{"formula": "ScTiFe3N2O12", "sg": "R3", "case": "(0001) surface, from the bulk band edges", "xc": "ML-r2SCAN+U", "ionization energy [eV]": 6.65}
{"formula": "KGeP", "sg": "P63mc, No. 186", "case": "(11-20)-oriented surface, from the bulk band edges", "xc": "ML-hybrid DFT (HSE06)", "ionization energy [eV]": 3.08}
{"formula": "MgCu2SiSe2S2", "sg": "C2, No. 5", "case": "(100)-oriented surface, from the bulk band edges", "xc": "ML-hybrid DFT (HSE06)", "ionization energy [eV]": 5.47}
{"formula": "rubidium tantalum tungsten oxide (RbTaWO6)", "sg": "Ima2, No. 46", "case": "(010)-oriented surface, from the bulk band edges", "xc": "ML-DFT (r2SCAN)", "ionization energy [eV]": 7.07}
{"formula": "BiTa2AsO10", "sg": "P-1, No. 2", "case": "(010)-oriented surface, from the bulk band edges", "xc": "ML-DFT (r2SCAN)", "ionization energy [eV]": 7.69}
{"formula": "PrAl3(BO3)4", "sg": "C2/c", "case": "(100) surface, from the bulk band edges", "xc": "ML-DFT (r2SCAN)", "remark": "4f levels left out", "ionization energy [eV]": 7.30}
{"formula": "La(H2SiO2)3·H2O", "sg": "P-1, No. 2", "case": "(001)-oriented surface, from the bulk band edges", "xc": "ML-r2SCAN+rVV10", "ionization energy [eV]": 6.55}
{"formula": "magnesium gallium nitride (MgGa2N2)", "sg": "P3m1, No. 156", "case": "(0001)-oriented surface, from the bulk band edges", "xc": "ML-DFT (r2SCAN)", "ionization energy [eV]": 4.74}